Ti2MnZn3Pt in P2 by ML-DFT-r2SCAN -> formation energy -0.4 eV atom⁻¹
P42/nmc ZrO2(100) on Amm2 BaTiO3(010) by ML-r2SCAN+rVV10 with HSE06 band edges -> valence band offset Ev(ZrO2) − Ev(BaTiO3) -0.1 eV